Estimates from a network trained on simulations for materials that may not exist (not first-principles results)

compound, theory, work of separation without relaxation [J/m²]
monolayer GeS on AuAl2(111), ML-r2SCAN+rVV10, 1.24
monolayer Bi2Te3/NiAl(110) interface, ML-r2SCAN+rVV10, 1.00
monolayer Bi2Te3/WSi2(110) interface, ML-r2SCAN+rVV10, 1.29
monolayer WSSe (Se side down) on Zr(10-10), ML-r2SCAN+rVV10, 1.44
monolayer GaTe on In(101), ML-r2SCAN+rVV10, 0.34
monolayer GaSe/PtTe2 interface, ML-r2SCAN+rVV10, 0.24
monolayer α-In2Se3 (octahedral In down)/HfN(100) interface, ML-r2SCAN+rVV10, 2.49
monolayer PtTe2/ZrSiS interface, ML-r2SCAN+rVV10, 0.33
monolayer MoSSe (S side down) on Tl(10-10), ML-r2SCAN+rVV10, 0.47
monolayer HfS2/ZrN(100) interface, ML-r2SCAN+rVV10, 1.74
monolayer TiS3/ZrC(100) interface, ML-r2SCAN+rVV10, 0.69
monolayer PtTe2/Ni(100) interface, ML-r2SCAN+rVV10, 1.89
monolayer WSSe (Se side down) on Os(0001), ML-r2SCAN+rVV10, 1.15
monolayer arsenene/Pd(100) interface, ML-r2SCAN+rVV10, 2.19
monolayer BiOCl/Al(111) interface, ML-r2SCAN+rVV10, 0.26